# Estimates from a network trained on simulations for real and hypothetical materials

When LiBiS2 (space group Fd-3m, #227) (temperature: 300) is calculated with ML-r2SCAN+rVV10, the Tr(κ_L)/3 of the isotopically pure material at 300 K (BTE, r2SCAN functional) is 1.18 W/(m·K).